Surrogate-model predictions

Compound	Symmetry	System	Method	Remark	Result
silicon	-	Ge on the Si site paired with Pt in place of one Si atom	ML-HSE06	-	binding energy (positive if they attract) (Ge_Si(0) + Pt_Si(0) → Ge_Si–Pt_Si(0)) 0.1 eV
rutile SnO2	-	Mg substituting for Sn adjacent to Sc at a site normally held by Sn	ML-HSE06	-	charge-conserving binding energy for Mg_Sn(0) + Sc_Sn(-1) → Mg_Sn–Sc_Sn(-1) 0.85 eV
4H-SiC	-	In_Si + V_Si complex, q = 0	ML-predicted r2SCAN	-	kinetic barrier to long-range diffusion 5.61 eV
monoclinic HfO2	-	aluminum replacing a hafnium atom next to a hafnium vacancy	ML-estimated HSE06	shallow levels aren't counted	E(-1/-3) − E_VBM 2.05 eV
Si2N2O	Cmc21	C substituting for O and Cl substituting for N on neighbouring sites	ML-HSE06	shallow levels aren't counted	distance of the +1/0 level below the conduction band 3.79 eV
InGaZnO4	P2/m	Sb on Ga's site next to Zn on In's site, an ordered alloy	estimated HSE06	-	binding energy associated with Sb_Ga(+2) + Zn_In(-1) → Sb_Ga–Zn_In(+1) 0.71 eV
β-Ga2O3	C2/m	C_O-Y_Ga pair	ML-predicted HSE06	shallow levels aren't counted	position of the +1/0 level above the VBM 2.71 eV
wurtzite AlN	-	1NN complex of a single I atom replacing N with one H atom in an interstitial position	ML-HSE06	-	charge-conserving binding energy for I_N(+2) + H_i(+1) → I_N–H_i(+3) -0.79 eV